These calculated values have been blurred a little, so none is exact

approximate HSE06 predicts that the complex formed by an O-site vacancy and an Y-for-Hf substitution in monoclinic HfO2 has a (0/−) charge transition level below the CBM of 1.52 eV.
approximate HSE06 gives the complex formed by an Y-for-Al substitution and a S-for-N substitution in AlN (remark: at or just beyond a band edge in HSE06) a (0/−) charge transition level below the CBM of -0.07 eV.
approximate HSE06 gives the complex formed by a Zn-for-Al substitution and a C-for-O substitution in α-Al2O3 (remark: C_O–Zn_Al(-2) is lower with its parts further apart; C_O–Zn_Al(-3) has rearranged away from the named sites) a (2−/3−) charge transition level below the CBM of 2.95 eV.
approximate HSE06 gives the complex formed by an interstitial F atom and a Si-for-Ga substitution in GaN (remark: Si_Ga–F_i(+2) can rearrange into a lower defect) a (2+/0) charge transition level below the CBM of 2.59 eV.
approximate HSE06 gives interstitial H in zinc-blende ZnSe (space group F-43m) a (+/−) charge transition level below the CBM of 0.64 eV.
approximate HSE06 predicts that the complex formed by an O-site vacancy and a Hf-for-Y substitution in cubic Y2O3 has a (0/−) charge transition level below the CBM of 0.68 eV.
approximate HSE06 predicts that Y on Zr's site next to a vacancy of O in HfZrO4 (space group Pc) (an ordered alloy) has a (2+/+) charge transition level below the CBM of 5 eV.
approximate HSE06 gives the complex formed by an interstitial H atom and an Al-for-Si substitution in 4H-SiC a (0/2−) charge transition level below the CBM of 0.64 eV.